# Predictions of a model fitted to DFT

[ML-r2SCAN] Ca5Ga2 [Ibam]: ħω_p = 0.89 eV
[ML-r2SCAN, from the Fermi surface] NiRuRh [#12]: mean free-carrier plasma frequency ω_pl = 5.18 eV
[ML-r2SCAN] La5Pd3 [#65]: ħω_p = 2.94 eV
[ML-r2SCAN] ScZnGe [#194]: ħω_p = 2.60 eV
[ML-r2SCAN, from the Fermi surface] Pt4Si [#114]: mean free-carrier plasma frequency ω_pl = 3.77 eV
[ML-r2SCAN] HfNi2B2 [#15]: ħω_p = 3.61 eV
[ML-r2SCAN] CoGaAl [P4/n]: ħω_p = 3.58 eV
[ML-r2SCAN] La4MnSiAu8 [C2/m]: ħω_p = 2.76 eV
[ML-r2SCAN] ordered Ba0.5Sr0.5Zn2Pd3 [#6]: ħω_p = 3.94 eV
[ML-r2SCAN, from the Fermi surface] ordered Ta4.5Nb3.5C6N3 [#75]: mean free-carrier plasma frequency ω_pl = 5.11 eV
[ML-r2SCAN+rVV10] La2PtS [#166]: ħω_p = 2.93 eV
[ML-r2SCAN] Y2AgPt3 [#69]: ħω_p = 3.95 eV
[ML-r2SCAN] Mg3Sc4Zn12Co2 [#225]: ħω_p = 2.41 eV
[ML-r2SCAN] Zr2ZnGaAg8 [#194]: ħω_p = 3.70 eV
[ML-r2SCAN] La7RuPt4 [#8]: ħω_p = 2.48 eV
[ML-r2SCAN] V6Co15Pd2Ru [#65]: ħω_p = 2.73 eV
[ML-r2SCAN, from the Fermi surface] TaV4MoW2 [#8]: mean free-carrier plasma frequency ω_pl = 5.80 eV
[ML-r2SCAN] BaAuInAl2 [#107]: ħω_p = 5.04 eV
[ML-r2SCAN] Ca9LaHf14S31 [#139]: ħω_p = 2.75 eV
[ML-r2SCAN] Hf15Al12Zn2CoRh [#156]: ħω_p = 2.03 eV
[ML-r2SCAN] Zr5Al2Zn2Co3 [#166]: ħω_p = 2.12 eV
[ML-r2SCAN] ordered BeAs0.5P1.5 [#44]: ħω_p = 1.68 eV
[ML-r2SCAN+rVV10] TlVTePd5 [#6]: ħω_p = 2.38 eV
[ML-r2SCAN] Cu2O [#63]: ħω_p = 1.35 eV